Calculated results with some random noise added

| crystal | symmetry | system | functional | remark | result |
|---|---|---|---|---|---|
| α-quartz silicon(IV) oxide | - | aluminum–sodium complex (Al_Si–Na_i) | approximate hybrid DFT (HSE06) | - | binding energy for Al_Si[0] + Na_i[+] ⇌ (Al_Si-Na_i)[+] (energy released on pairing) 0.03 eV |
| baddeleyite-type hafnium dioxide | - | nitrogen–yttrium complex (N_O–Y_Hf) | approximate hybrid DFT (HSE06) | - | binding energy for neutral pair from neutral constituents (energy released on pairing) 1.67 eV |
| cubic yttrium(III) oxide | Ia-3 | zirconium–zirconium complex (Zr_Y–Zr_Y) | approximate hybrid DFT (HSE06) | - | binding energy for Zr_Y[-] + Zr_Y[0] ⇌ (Zr_Y-Zr_Y)[-] (energy released on pairing) 0.39 eV |
| monoclinic gallia | - | nitrogen–lithium complex (N_O–Li_i) | approximate hybrid DFT (HSE06) | - | binding energy for N_O[-] + Li_i[+] ⇌ (N_O-Li_i)[0] (energy released on pairing) 0.43 eV |
| wurtzite GaN | P63mc | Li on Ga's site next to interstitial Li | approximate hybrid DFT (HSE06) | - | binding energy for Li_Ga[2-] + Li_i[+] ⇌ (Li_Ga-Li_i)[-] (energy released on pairing) 1.49 eV |
| 4H-carborundum | - | phosphorus–vacancy complex (P_C–V_Si) | approximate hybrid DFT (HSE06) | P_C–v_Si can rearrange into a lower defect; v_Si(-4) may not be converged; v_Si can rearrange into a lower defect | binding energy for P_C[+] + V_Si[4-] ⇌ (P_C-V_Si)[3-] (energy released on pairing) 4.05 eV |
| diamond (carbon) | - | aluminum–nitrogen complex (Al_C–N_C) | approximate hybrid DFT (HSE06) | - | binding energy for neutral pair from neutral constituents (energy released on pairing) 6.02 eV |
| alpha-aluminium oxide | - | silicon–zinc complex (Si_Al–Zn_Al) | approximate hybrid DFT (HSE06) | some electrons of Si_Al–Zn_Al(-4) may be the host's own; Si_Al–Zn_Al(-4) may not be converged; some electrons of Si_Al(-3) may be the host's own | binding energy for Si_Al[3-] + Zn_Al[-] ⇌ (Si_Al-Zn_Al)[4-] (energy released on pairing) -0.68 eV |